crystal; symmetry; functional; mean LO phonon frequency ω_LO [meV]
RbPrZnTe3; I4/mmm; ML-r²SCAN+rVV10 and r²SCAN; 16.9
In2SbP; P-4m2; ML-r²SCAN+rVV10 and r²SCAN; 31.2
ThHf2F12; C2/m; ML-r2SCAN; 53.4
La10Se19; P4_2/n; ML-r²SCAN+rVV10 and r²SCAN; 22.5
K2PtRh2Se6; C2/m; ML-r2SCAN; 15.1
RbHg2O2; P-1; ML-r2SCAN; 28.1
Zr(AsO4)F; C2/m; ML-r2SCAN; 71.2
BaCaAg2Se2F2; P4mm; ML-r2SCAN; 25.4